According to ML-DFT-HSE06, monoclinic SrCo₃Sc₄O₁₂ [Pm, #6] has an estimated band gap of 2.36 eV. At the ML-DFT-HSE06 level, cubic In₄SCl₃ [Pm-3m, #221] shows an estimated band gap of 0.00 eV. At the ML-DD-RSH-CAM with spin-orbit coupling level, orthorhombic Ca₂GeSe₃ [Immm, #71] shows an estimated band gap of 1.88 eV. At the ML-DFT-HSE06 level, orthorhombic NbO(AsO₄) [Pna2₁, #33] shows an estimated band gap of 4.60 eV.